Estimates for ideal, clean interfaces

CsCl-type NdZn(100) on top of rhombohedral PtTe(0001)
functional: surrogate r2SCAN+rVV10
work per unit area to separate the interface into two free surfaces: 1.96 J m-2

Fm-3m Al(111) on Ibam Ba2ZnBi2(011)
functional: surrogate r2SCAN+rVV10
remark: this method failed a lab check: work of separation
work per unit area to separate the interface into two free surfaces: 0.96 J m-2

Fd-3m HfMo2(100) on P63mc ZnO(10-10)
functional: surrogate r2SCAN+rVV10
remark: this method failed a lab check: work of separation
work per unit area to separate the interface into two free surfaces: 2.94 J m-2

L21 Co2MnAl(111) on top of trigonal BiPO4(0001)
functional: surrogate r2SCAN+rVV10
remark: this method failed a lab check: work of separation
work per unit area to separate the interface into two free surfaces: 2.05 J m-2

cubic AuZn(110) on top of cubic LaAlO3(110)
functional: surrogate r2SCAN+rVV10
remark: this method failed a lab check: work of separation
work per unit area to separate the interface into two free surfaces: 1.19 J m-2

tetragonal Sr4As2O(001) on top of cubic Tl2PtCl6(111)
functional: surrogate r2SCAN+rVV10
work per unit area to separate the interface into two free surfaces: 0.81 J m-2

monoclinic SrGa4O7(001) on top of cubic ScAuSn(110)
functional: surrogate r2SCAN+rVV10
work per unit area to separate the interface into two free surfaces: 1.98 J m-2

fcc Al(110) on top of CsCl-type PrHg(110)
functional: surrogate r2SCAN+rVV10
work per unit area to separate the interface into two free surfaces: 2.03 J m-2

hexagonal GaS(0001) on top of fluorite ThO2(111)
functional: surrogate r2SCAN+rVV10
work per unit area to separate the interface into two free surfaces: 0.38 J m-2

cubic Pd3Sn(100) on top of monoclinic Ni3Sn4(001)
functional: surrogate r2SCAN+rVV10
work per unit area to separate the interface into two free surfaces: 3.59 J m-2

monoclinic TaSe3(001) on top of hexagonal Re(10-11)
functional: surrogate r2SCAN+rVV10
work per unit area to separate the interface into two free surfaces: 2.71 J m-2

hexagonal Nb3Se4(11-20) on top of cubic RhSi(111)
functional: surrogate r2SCAN+rVV10
work per unit area to separate the interface into two free surfaces: 1.4 J m-2

hexagonal Zr(10-11) on top of cubic RhSi(111)
functional: surrogate r2SCAN+rVV10
work per unit area to separate the interface into two free surfaces: 4.62 J m-2

orthorhombic AlInN2(010) [wurtzite (10-10)] on top of P-AuBr(001)
functional: surrogate r2SCAN+rVV10
work per unit area to separate the interface into two free surfaces: 0.41 J m-2

cubic Fe4N(111) on top of rhombohedral NaScO2(0001)
functional: surrogate r2SCAN+rVV10
remark: this method failed a lab check: work of separation
work per unit area to separate the interface into two free surfaces: 0.59 J m-2

Pm-3n Nb3Te(110) on P21/c Sr2B2O5(001)
functional: surrogate r2SCAN+rVV10
remark: this method failed a lab check: work of separation
work per unit area to separate the interface into two free surfaces: 1.55 J m-2